Machine-learning estimates (not first-principles results).

When the In0.5625Ga0.4375P0.9375Sb0.0625/InP heterojunction grown on In0.32Ga0.68As(110) is calculated with ML-HSE06+SOC (remark: this method failed a lab check), the hole barrier from the first layer into the second is 0.11 eV.

We ran ML-r²SCAN on Mn8VCd2Pd7Rh10 in R-3m and found that its plasma frequency is 3.19 eV.

When monolayer MoSSe (S side down) on Ca2N is calculated with ML-r²SCAN+rVV10 with HSE06 band edges (remark: this method failed a lab check), the electron barrier is 0.42 eV.

We ran ML-r²SCAN on a learned potential's paths on Ta migration by the interstitial mechanism in WTa2 in I4/mmm (path: the easiest) and found that its migration barrier is 0.24 eV.

We ran ML-r²SCAN on Mn4ZnSnC2 in P-6m2 and found that its formation energy is -0.01 eV/atom.

We ran ML-r²SCAN on the BaFe2H6(10-11) surface in P6/mmm and found that its surface energy is 0.59 J/m2.

We ran an ML model of the study of a defect (r²SCAN, against HSE06's band edges, with one trapped carrier's self-interaction removed) on a fluorine-for-tellurium substitution (F_Te) in Be3Te4Zn in Pmn2_1 (remark: further charges may be stable) and found that its defect's formation energy in mid-gap, under the growth that favours it is 2.48 eV.

We ran ML-r²SCAN on the (100) surface of Mg6GeO8 in Fm-3m and found that its surface energy is 1.08 J/m2.

We ran ML-r²SCAN on O11S3Sb4Si2 in Pc and found that its mean electron effective mass is 1.11 m_e.

We ran ML-HSE06 on AsCa2CuMg2N2 in P6_3mc and found that its predicted band gap is 1.26 eV.

When TiCu on Cd2SeTe(110) is calculated with ML-r²SCAN, the interface energy is 0.06 J/m².

When Y2TeO6 in P42/mnm is calculated with ML-r²SCAN, the predicted band gap is 3.55 eV.

When K2NaP in P63/mmc (temperature: 300) is calculated with ML-r²SCAN+rVV10, the mean lattice thermal conductivity with one isotope of each element at 300 K by the Boltzmann equation in r2SCAN is 1.35 W/(m K).

We ran ML-r²SCAN on the aluminum–calcium anti-site defect pair in Al14Ca13 in C2/m (charge: 0) and found that its energy to exchange two nearby atoms is 1.35 eV.

When CsNaPdC2 in C2/m is calculated with ML-HSE06, the predicted band gap is 2.18 eV.

We ran ML-HSE06 on a neutral O vacancy in CuAl5O9 in P-3 (O-rich) and found that its formation energy is 2.06 eV.

We ran an ML model of the study of a defect (r²SCAN, against HSE06's band edges) on a hydrogen interstitial defect (H_i) in magnesium metasilicate (MgSiO3) in R-3 (remark: further charges may be stable) and found that its defect's formation energy in mid-gap, under the growth that favours it is 2.24 eV.

We ran ML-r²SCAN+rVV10 on the InS3Sc(001) surface in Pnma and found that its ionization energy is 6.70 eV.

When FH14IN17O2S in P-1 is calculated with ML-r²SCAN+rVV10, the hole mass is 14.5 m_e.

When triclinic H8Mo4N2O13 is calculated with ML-HSE06, the electronic permittivity is 3.30.

When Ga0.6Al0.29Ti0.11O0.79N0.51 glass is calculated with ML-HSE06 (remark: a learned potential made the glass), the predicted gap with tail states is 3.30 eV.

When the In0.1875Ga0.8125As0.0625Sb0.9375/In0.4375Ga0.5625As0.125Sb0.875 heterojunction grown on InP(110) is calculated with ML-HSE06+SOC (remark: this method failed a lab check), the electron barrier from the first layer into the second is -0.14 eV.

We ran ML-r²SCAN+rVV10 with HSE06 band edges on I-42d CuPN2(100) on I-42d CuInSe2(101) and found that its valence offset (film less substrate) is -0.55 eV.

When an Y(0001)/rhombohedral perovskite-type LaAlO3(10−14) stack is calculated with ML-r²SCAN+rVV10 (remark: this method failed a lab check), the work of separation is 1.92 J/m².